Surrogate-model predictions

estimated r²SCAN+rVV10 predicts that P63/mmc MoTe2(0001) on Pnma SrCaGe(001) has a work of interfacial separation of 0.63 J/m².

estimated r²SCAN+rVV10 predicts that I4/mcm Cr5B3(001) on P21/c LaTaO4(011) (remark: this method failed a lab check: work of separation) has a work of interfacial separation of 1.78 J/m².